Machine-learning estimates, not calculations

Q: What does surrogate HSE06 give for Be on Al's site next to Zn on Al's site in zinc-blende AlAs (F-43m)?
A: The pair binding energy (positive if bound) for neutral defects is -0.37 eV.

Q: What does estimated HSE06 give for As on C's site next to F on C's site in C (Fd-3m) (remark: shallow levels aren't counted)?
A: The acceptor ionization energy (−/0) is 3.08 eV.

Q: What does estimated HSE06 give for a defect pair of Sc incorporated on the Zr sublattice and the Zr vacancy in monoclinic ZrO2 (remark: shallow levels aren't counted)?
A: The E(2−/−) - E_VBM is 2.14 eV.

Q: What does ML-predicted HSE06 give for a defect pair of substitutional As and an interstitial Co atom in Si (remark: shallow levels aren't counted)?
A: The donor ionization energy (0/+) is 0.29 eV.